A fitted model's guesses.

[ML-r2SCAN+U] F7 Fe1 Se1 (#161): bulk elastic modulus = 18.6 GPa
[ML-DFT-r2SCAN] Co2 Ni1 Pt6 Ti5 V2 (#8): bulk elastic modulus = 202 GPa